Surrogate-model predictions

HfO2 [Pca21], C on O's site next to W on Hf's site | ML-estimated HSE06 hybrid DFT (remark: shallow levels aren't counted) | transition level ε(6+/4+) measured from the VBM 2.37 eV